# Values estimated by a neural network for materials that may not exist (not simulated directly)

a-SiO2/a-HfO2 interface with Eu–Ga oxide interlayer (cation ratio 75:25)
functional: ML-r²SCAN
remark: a learned potential made the glass; this method failed a lab check; the HfO2 is largely crystalline
threshold shift: -0.33 V